Surrogate-model predictions for real and hypothetical materials

Calculations on ordered Li2CuSb0.5P0.5 (space group Pmn21) with ML-r2SCAN meta-GGA yield a high-frequency dielectric constant of 9.9.
With ML-r2SCAN meta-GGA, we obtain for the (001) facet of CaTi2VIn2 (space group P4/mmm) a work function of 2.59 eV.